Estimates for ideal, clean interfaces

- CoB (001)/As<sub>2</sub>Te<sub>3</sub> (100) junction: estimated r2SCAN+rVV10 (remark: this method failed a lab check: work of separation) ideal work of separation (W<sub>sep</sub>) 1.75 J/m^2
- Re (10-11)/TaC (100) junction: estimated r2SCAN+rVV10 ideal work of separation (W<sub>sep</sub>) 3.64 J/m^2
- B<sub>13</sub>C<sub>2</sub> (01-12)/SrWO<sub>4</sub> (001) junction: estimated r2SCAN+rVV10 (remark: this method failed a lab check: work of separation) ideal work of separation (W<sub>sep</sub>) 2.4 J/m^2
- TaN (10-10) (P-6m2)/ZnGa<sub>2</sub>Te<sub>4</sub> (100) junction: estimated r2SCAN+rVV10 (remark: this method failed a lab check: work of separation) ideal work of separation (W<sub>sep</sub>) 0.35 J/m^2
- Ca (111)/Mo<sub>2</sub>C (101) junction: estimated r2SCAN+rVV10 ideal work of separation (W<sub>sep</sub>) 2.44 J/m^2
- WC (10-11)/RbNdSe<sub>2</sub> (0001) junction: estimated r2SCAN+rVV10 (remark: this method failed a lab check: work of separation) ideal work of separation (W<sub>sep</sub>) 0.38 J/m^2
- Pm-3m BaMoO3(110) on P43212 Cu2S(101): estimated r2SCAN+rVV10 (remark: this method failed a lab check: work of separation) ideal work of separation (W<sub>sep</sub>) 1.05 J/m^2
- cubic C (110)/NdOBr (001) junction: estimated r2SCAN+rVV10 ideal work of separation (W<sub>sep</sub>) 0.23 J/m^2
- Fe<sub>3</sub>C (010)/NiGe (001) junction: estimated r2SCAN+rVV10 ideal work of separation (W<sub>sep</sub>) 3.34 J/m^2
- CdCN<sub>2</sub> (01-12)/tetragonal GeO<sub>2</sub> (110) junction: estimated r2SCAN+rVV10 ideal work of separation (W<sub>sep</sub>) 0.81 J/m^2
- PbTe (110)/LaFeO<sub>3</sub> (100) junction: estimated r2SCAN+rVV10 ideal work of separation (W<sub>sep</sub>) 0.65 J/m^2
- ZrPtGe (001)/BiO<sub>2</sub> (111) junction: estimated r2SCAN+rVV10 (remark: this method failed a lab check: work of separation) ideal work of separation (W<sub>sep</sub>) 4.36 J/m^2
- Ga (111)/W<sub>2</sub>C (101) junction: estimated r2SCAN+rVV10 ideal work of separation (W<sub>sep</sub>) 3.45 J/m^2
- CaTiO<sub>3</sub> (010)/BaMoO<sub>4</sub> (112) junction: estimated r2SCAN+rVV10 ideal work of separation (W<sub>sep</sub>) 0.93 J/m^2
- PtSn<sub>2</sub> (110)/TbNiSb (110) junction: estimated r2SCAN+rVV10 (remark: this method failed a lab check: work of separation) ideal work of separation (W<sub>sep</sub>) 1.92 J/m^2
- Zr<sub>3</sub>Te (110)/CoGe<sub>2</sub> (201) junction: estimated r2SCAN+rVV10 ideal work of separation (W<sub>sep</sub>) 4.68 J/m^2